# Estimates from a network trained on simulations for real and hypothetical materials (not first-principles results)

With ML-HSE06 on a learned potential's paths, we obtain for Ra vacancy hopping in RaSiO3 (P212121) (ion charge: 2, path: the easiest) a migration energy of 0.90 eV.
Calculations on Cl migration by the vacancy mechanism in C14H14ClN (P-1) (charge: -1, path: the easiest) with ML-HSE06 on a learned potential's paths yield a migration energy of 1.07 eV.
Calculations on Sc_i diffusion in ScGeTaN4 (P41) (ion charge: 2, path: the easiest) with ML-r²SCAN on a learned potential's paths yield a migration energy of 1.25 eV.
Calculations on Ca migration by the vacancy mechanism in Ca2TiO4 (P4122) (charge: 2, path: the easiest) with ML-HSE06 on a learned potential's paths yield a migration energy of 0.75 eV.